Compound & Theory & Remark & Work of separation [J/m²] \\
\hline
W(110) in contact with tugarinovite-structured MoO2(−101) & ML-r2SCAN+rVV10 & this method failed a lab check & 3.02 \\
Li(110) in contact with rock salt-structured HfC(001) & ML-r2SCAN+rVV10 & this method failed a lab check & 1.71 \\
Zn(0001) in contact with anti-anatase-structured Mo2N(101) & ML-r2SCAN+rVV10 & this method failed a lab check & 2.22 \\
NiAl(110) on In2O3(110) (bixbyite structure) & ML-r2SCAN+rVV10 & this method failed a lab check & 1.86 \\
Ga(010) on HfO2(100) (polar orthorhombic hafnia structure) & ML-r2SCAN+rVV10 & this method failed a lab check & 0.88 \\
W(110) in contact with calcite-structured CaCO3(10−14) & ML-r2SCAN+rVV10 & this method failed a lab check & 0.85 \\
Ni(001) in contact with N-terminated ε-Fe2N-structured Ta2N(−12−11) & ML-r2SCAN+rVV10 & this method failed a lab check & 4.02 \\
Ag(001) in contact with monazite-structured LaPO4(010) & ML-r2SCAN+rVV10 & this method failed a lab check & 0.51 \\
Sn(100) in contact with berlinite-structured AlPO4(10−12) & ML-r2SCAN+rVV10 & this method failed a lab check & 0.28 \\
Ir(001) in contact with Sr-terminated cubic perovskite-structured SrMoO3(001) & ML-r2SCAN+rVV10 & this method failed a lab check & 2.02 \\
Pd(001) on Pt-ended PtCoO2(0001) (delafossite structure) & ML-r2SCAN+rVV10 & this method failed a lab check & 4.92 \\
Zr(0001) on TaN(001) (rock salt structure) & ML-r2SCAN+rVV10 & this method failed a lab check & 3.61 \\